Rough figures, taken from calculations and perturbed at random.

The table lists the approximate hybrid DFT (HSE06) segregation energy (from the interior of Si0.75Ge0.25) for the Si0.75Ge0.25/Si(110) heterojunction with Te on an interfacial Ge or Si site (incorporated dose: 1.19x10^14 at/cm2) (remark: the alloy is an ordered stand-in) as 0.0 eV.
The approximate hybrid DFT (HSE06) segregation energy (from the interior of In0.5Al0.5As) for substitutional Bi on the As or P site at the In0.5Al0.5As/InP(001) heterointerface (incorporated dose: 1.43x10^14 at/cm2) is 0.0 eV.
With the approximate DFT (r2SCAN) functional, the segregation energy (from the interior of Si0.75Ge0.25) for the Si0.75Ge0.25/Si(110) heterojunction with Tl on an interfacial Ge or Si site (incorporated dose: 0.6x10^14 at/cm2) (remark: the alloy is an ordered stand-in) works out to about 0.01 eV.
Modelling C in place of Ge or Si at the interface of Ge on Si(001) (1.69×10¹⁴ per cm²) with approximate DFT (r2SCAN), one finds that the segregation energy (from the interior of Si) is about -0.1 eV.
Estimated segregation energy (from the interior of Si) for the Si0.75Ge0.25/Si(110) heterojunction with Se on an interfacial Ge or Si site (incorporated dose: 1.19x10^14 at/cm2) (remark: the alloy is an ordered stand-in) (approximate hybrid DFT (HSE06)): about -0.13 eV.
Using approximate DFT (r2SCAN), we find that the segregation energy (from the interior of InP) for Cd in place of Ga or In at the interface of In0.5Ga0.5As on InP(001) (0.72×10¹⁴ per cm²) is -0.2 eV.
If approximate hybrid DFT (HSE06) is used for substitutional As on the N site at the In0.25Ga0.75N/GaN(0001) interface (incorporated dose: 2.85x10^14 at/cm2), the resulting segregation energy (from the interior of In0.25Ga0.75N) is -0.2 eV.
Approximate hybrid DFT (HSE06) segregation energy (from the interior of In0.5Ga0.5P) for substitutional S on the As or P site at the In0.5Ga0.5P/GaAs(001) heterointerface (incorporated dose: 1.56x10^14 at/cm2): about -0.02 eV.
Based on approximate DFT (r2SCAN), the segregation energy (from the interior of GaN) for P in place of N at the interface of AlN on GaN(0001) (0.71×10¹⁴ per cm²) is estimated at -0.1 eV.
